Estimates, from a fitted model

The ML-estimated high-frequency dielectric constant shown by Ba(BeP)2 is 7.4.